Approximate values from a learned model (not simulated directly).

We ran ML-DFT-r2SCAN on Y$_4$Al$_{15}$Au in P4/mmm and found that its modulus of rigidity (G) is 59 GPa.